Machine-learning estimates, not calculations

P63/mmc Zr2InN(10-10) on I-42d CuGaS2(101) / estimated r2SCAN+rVV10 (remark: this method failed a lab check: work of separation) / separation work: 1.34 J m⁻²
tetragonal RbAgO(110) covered by cubic PrN(100) / estimated r2SCAN+rVV10 / separation work: 0.62 J m⁻²
orthorhombic LaOS(201) covered by SiC(110) (F-43m) / estimated r2SCAN+rVV10 / separation work: 1.84 J m⁻²
Sc-terminated aluminium diboride-structured ScB2(0001)–Ti(0001) interface / estimated r2SCAN+rVV10 (remark: this method has passed no lab check, and failed one on pairs that react) / ideal work of separation (W_sep): 3.37 J m⁻²
tetragonal ZrAl3(001) covered by cubic Y2C3(110) / estimated r2SCAN+rVV10 / separation work: 2.28 J m⁻²
orthorhombic CoB(001) covered by cubic Pb(111) / estimated r2SCAN+rVV10 / separation work: 2.4 J m⁻²
Ce(111) on AlF3(01−12) (rhombohedral trifluoride structure) / estimated r2SCAN+rVV10 (remark: this method failed a lab check: a work of adhesion's change between two substrates) / ideal work of separation (W_sep): 1.08 J m⁻²
R-3 Pd20Te7(01-12) on Pnma Ir2Si(100) / estimated r2SCAN+rVV10 / separation work: 3.32 J m⁻²
rhombohedral Al2O3(0001) covered by hexagonal Dy(0001) / estimated r2SCAN+rVV10 (remark: this method failed a lab check: work of separation) / separation work: 2.11 J m⁻²
tetragonal VNi3(112) covered by cubic VTc(111) / estimated r2SCAN+rVV10 / separation work: 4.49 J m⁻²
SiC(110) (F-43m) covered by cubic BeSe(100) / estimated r2SCAN+rVV10 / separation work: 1.25 J m⁻²
hexagonal La10Si8O3(10-10) covered by cubic ZrW2(111) / estimated r2SCAN+rVV10 / separation work: 3.42 J m⁻²